# ML estimates for materials that may not exist

Within ML-DFT-PBEsol, CaMgPt (space group Pnma) is found to have an intrinsic resistivity at 300 K of 12 micro-ohm cm.

PdAu2Sn6 (space group C2/m) was studied in ML-DFT (r2SCAN), where its intrinsic resistivity at 300 K equals 25 micro-ohm cm.

Within ML-PBEsol with spin–orbit coupling, RuNiP (space group P-62m, #189) is found to have an intrinsic resistivity at 300 K of 46 micro-ohm cm.

Sc2Mn12N3 (space group R-3m, #166) was studied in ML-DFT-PBEsol, where its intrinsic resistivity at 300 K equals 188 micro-ohm cm.

La2HfO4 (space group Pmm2, #25) was studied in ML-DFT (r2SCAN), where its intrinsic resistivity at 300 K equals 63 micro-ohm cm.

Within ML-DFT (r2SCAN), LuSc2O2 (space group P-3m1, #164) is found to have an intrinsic resistivity at 300 K of 52 micro-ohm cm.

Within ML-DFT (r2SCAN), SrPd5 (space group P6/mmm) is found to have an intrinsic resistivity at 300 K of 20 micro-ohm cm.

Nb4TiN5 (space group Immm, #71) was studied in ML-DFT (r2SCAN), where its intrinsic resistivity at 300 K equals 36 micro-ohm cm.

Within ML-DFT (r2SCAN), MgHfAlB6 (space group P6mm, #183) is found to have an intrinsic resistivity at 300 K of 9 micro-ohm cm.

Within ML-PBEsol with spin–orbit coupling, Ir2Se (space group Fm-3m) is found to have an intrinsic resistivity at 300 K of 20 micro-ohm cm.

Within ML-DFT-PBEsol, Ta11InSi24 (space group C2, #5) is found to have an intrinsic resistivity at 300 K of 40 micro-ohm cm.

Within ML-DFT (r2SCAN), SmPtP (space group P63/mmc) is found to have an intrinsic resistivity at 300 K of 42 micro-ohm cm.

La4Zr7Ni8Ag7Bi2 (space group Pmmn, #59) was studied in ML-PBEsol with spin–orbit coupling, where its intrinsic resistivity at 300 K equals 93 micro-ohm cm.

Li2Sn7Au24 (space group P-43m, #215) was studied in ML-PBEsol with spin–orbit coupling, where its intrinsic resistivity at 300 K equals 45 micro-ohm cm.

Within ML-DFT (r2SCAN), Pd2InGe (space group P4/mmm, #123) is found to have an intrinsic resistivity at 300 K of 18 micro-ohm cm.

Within ML-DFT-PBEsol, Zn8SnPd6Rh2Au6 (space group C2/m, #12) is found to have an intrinsic resistivity at 300 K of 10 micro-ohm cm.

TbMgSn (space group I4/mmm, #139) was studied in ML-DFT (r2SCAN), where its intrinsic resistivity at 300 K equals 28 micro-ohm cm.

Mg2Pt4Zn3 (space group C2/m, #12) was studied in ML-DFT-PBEsol, where its intrinsic resistivity at 300 K equals 7 micro-ohm cm.

Within ML-DFT-PBEsol, CsK2 (space group Fd-3m, #227) is found to have an intrinsic resistivity at 300 K of 12 micro-ohm cm.

Pd3Pb2P (space group Cmc21, #36) was studied in ML-DFT (r2SCAN), where its intrinsic resistivity at 300 K equals 46 micro-ohm cm.

Within ML-DFT-PBEsol, Sc4GeIn7 (space group P-1, #2) is found to have an intrinsic resistivity at 300 K of 35 micro-ohm cm.

Sc3Pd4Zn2 (space group C2/m, #12) was studied in ML-DFT (r2SCAN), where its intrinsic resistivity at 300 K equals 28 micro-ohm cm.

W3VC4 (space group Pc, #7) was studied in ML-DFT (r2SCAN), where its intrinsic resistivity at 300 K equals 25 micro-ohm cm.

Within ML-DFT (r2SCAN), La2YAl7Fe17Cu (space group P-62m, #189) is found to have an intrinsic resistivity at 300 K of 55 micro-ohm cm.